Note: every value here is a machine-learned estimate of the named method's result; none was calculated or measured. Some random noise has been added.

For the best-site segregation energy (interface minus semiconductor interior) for the zirconium monosilicide/silicon(110) interface with a single Mg atom replacing Si (remark: an idealized interface), the ML-estimated r2SCAN value is about -2.2 eV.
With exchange and correlation described by ML-estimated HSE06, the Eb (positive = bound) for neutral pair from neutral constituents for Cr on Ge's site next to interstitial Cu in zinc-blende SiGe (F-43m, an ordered alloy) is 2.5 eV.
ML-estimated r²SCAN+rVV10 work of separation (relaxed separated slabs minus the joined interface, per unit area, with the impurity on its preferred side) for the rhodium(111)/lithium tantalate (10-10) interface after the addition of H at 2.1 atoms per nm² (remark: this method failed a lab check: a work of adhesion's change between two substrates): about 1.3 J m⁻².
Entry for diamond-cubic Ge (Fd-3m) containing the Ag_i defect attached to the dopant-decorated vacancy GaV: ML-estimated HSE06 neutral-interstitial binding energy = 3.6 eV.
For the Co interstitial located at the silicon(001)/niobium monoboride boundary (remark: an idealized interface), the ML-estimated r2SCAN dopant segregation energy is about -2.4 eV.
The dopant segregation energy (best interface site relative to the semiconductor interior, negative if the interface is preferred) that ML-estimated r2SCAN assigns to one Mn atom in an interstitial position at the interface of silicon(111) with an overlayer of tungsten (remark: an idealized interface) is -2.2 eV.
Modelling the yttrium(0001)/Mo-terminated dimolybdenum boride (001) interface after the addition of H at 3.3 atoms per nm² (remark: this method has passed no lab check, and failed one on pairs that react) with ML-estimated r²SCAN+rVV10, one finds that the relaxed work of separation is about 3.2 J m⁻².
At the ML-estimated r2SCAN level, the bulk-to-interface transfer energy (dopant energy at the best interface site minus that in the semiconductor) for Sb on the Si sublattice at the plane of contact between gadolinium monosilicide (FeB type) and SiGe(001) (remark: an idealized interface) is -2.27 eV.
The ML-estimated r²SCAN+rVV10 data give the relaxed film-substrate work of separation for the lead(111)/Sr-terminated SrVO3(001) junction incorporating an amount of B equivalent to 1.67 ML (remark: this method has passed no lab check, and failed one on pairs that react) as 0.95 J m⁻².
Evaluating the relaxed work of separation for ruthenium aluminide (110) on iridium oxide (110) with 6.7 atoms/nm² of Cl between them (remark: this method has passed no lab check, and failed one on pairs that react) with ML-estimated r²SCAN+rVV10 gives about 0.66 J m⁻².
The predicted pairing energy for neutral defects (energy released on pairing) for the complex formed by a N interstitial and a Zn interstitial in zincblende SiGe (F-43m, No. 216, ordered arrangement of the alloy atoms), using ML-estimated HSE06, is 1.88 eV.
Entry for a pair made of substitutional antimony on the nitrogen site and substitutional vanadium on the gallium site in wurtzite gallium nitride (No. 186): ML-estimated HSE06 E_bind for neutral pair from neutral constituents (positive if bound) = about 0.9 eV.
